Machine-learning estimates, not calculations

{"formula": "rhombohedral Ba2NF(0001)/tetragonal yttrium phosphate (100) junction", "xc": "estimated r2SCAN+rVV10", "ideal work of separation (W_sep) [J m⁻²]": 0.96}
{"formula": "Imma BaAg2(011) on P6/mmm YCo5(11-21)", "xc": "estimated r2SCAN+rVV10", "ideal work of separation (W_sep) [J m⁻²]": 2.01}